crystal & space group & system & functional & remark & result \\
\hline
tetragonal BeIn2Co5Si7 & P4/mmm & - & ML-r2SCAN & - & plasma frequency ω_p 3.79 eV \\
hexagonal IrInO3 & P63/m & - & ML-r2SCAN & - & isotope-pure κ_ph at room temperature, averaged over directions (BTE, r2SCAN) 20.0 W m-1 K-1 \\
PdPO4 & Cc & - & ML-r2SCAN+rVV10 & - & predicted E_g 0.41 eV \\
amorphous La57Zr39Ta4 oxide & - & - & ML-r2SCAN & a learned potential made the glass & dielectric constant κ (static) 25.0 \\
hexagonal Hf4GeC2S & P-6m2 & - & ML-r2SCAN+rVV10 & - & incompressibility 177 GPa \\
tetragonal Co7W8 & P42/mnm & (301) slab & ML-r2SCAN & - & E_vac − E_F 4.56 eV \\
hexagonal LaMg2ZnN3 & P63/mmc & - & ML-r2SCAN & without LO-TO splitting & maximum zone-center phonon frequency (no LO-TO splitting) 671 1/cm \\
GaGeTe (0001) [R-3m] covered by In (101) [I4/mmm] & - & - & ML-r2SCAN+rVV10 with HSE06 band edges & this method failed a lab check & electron barrier height 0.20 eV \\
GaAs0.625Sb0.375/In0.375Al0.625As on InP(110) & - & - & ML-HSE06+SOC & this method failed a lab check & conduction band offset E_c(In0.375Al0.625As) − E_c(GaAs0.625Sb0.375) 0.31 eV \\
tetragonal NbNi2Al5 & I4/mmm & (001) slab & ML-r2SCAN & - & γ_surf 2.04 J m⁻² \\
orthorhombic BaMgSi & Pnma & Mg on the Ba site (Mg_Ba), growth conditions most conducive to defect formation & ML-r2SCAN with HSE06 band edges & further charges may be stable & defect formation energy at mid-gap 0.79 eV \\
P-3m1 SrMg2N2(0001) on I4/mmm Sr4As2O(001) & - & - & ML-r2SCAN+rVV10 with HSE06 band edges & - & valence band offset E_v(SrMg2N2) − E_v(Sr4As2O) -0.32 eV \\
In0.5Ga0.5As0.9375Sb0.0625/InP heterojunction on GaAs(001) & - & - & ML-HSE06+SOC & this method failed a lab check & valence band offset E_v(In0.5Ga0.5As0.9375Sb0.0625) − E_v(InP) 0.59 eV \\
a-Ta59B30Nb11 & - & - & ML-r2SCAN & a learned potential made the glass & formation energy relative to the pure elements -0.20 eV per atom \\
TiCr2 on an InAlP2 (001) substrate & - & - & ML-r2SCAN & - & interfacial energy σ -0.07 J m⁻² \\
AgInPoSe & I212121 & - & ML-DD-r2SCANH with spin-orbit coupling & - & predicted E_g 0.29 eV \\
tetragonal ScTiSbO6 & P42nm & - & ML-r2SCAN+rVV10 & - & ΔH_f -2.87 eV per atom \\
Ta3Au on a Si (111) substrate, with interfacial S & - & - & ML-r2SCAN with HSE06 band edges & this method failed a lab check & electron barrier height 0.40 eV \\
CoSnV2O6 & P1 & - & ML-r2SCAN+U & - & hole effective mass 6.7 m0 \\
tetragonal Sr4ZnTe5 & I4 & calculated at 300 K & ML-r2SCAN+rVV10 & - & isotopically pure lattice thermal conductivity 1.17 W m-1 K-1 \\
orthorhombic Nd2Ir & Pnma & Ir–Nd exchange defect, charge: 0 & ML-r2SCAN & - & energy cost of swapping two nearby atoms 4.38 eV \\
melt-quenched amorphous B0.66Ba0.24Y0.1O0.79N0.39 & - & - & ML-r2SCAN+rVV10 & a learned potential made the glass & mass density ρ_m 3.72 g cm⁻³ \\
tetragonal Sr3Ga3Ag2SnPd6 & I-4 & - & ML-r2SCAN & - & shear modulus G 20.7 GPa \\
trigonal Li2HfSiF10 & P-31m & - & ML-r2SCAN & - & shear modulus G 36.0 GPa \\